# ML-estimated E_g of Cd0.97Zn0.03SiP2: 2.47 eV
Datasheet — KDy1.5Sc0.5Ag3Te5
ML-estimated band-gap energy ........ 0.64 eV
The ML-estimated forbidden gap of BiNaK2I6 is 1.87 electron-volts.
AlKTe2 datasheet
ML-estimated band gap energy (typ.): 2.28 eV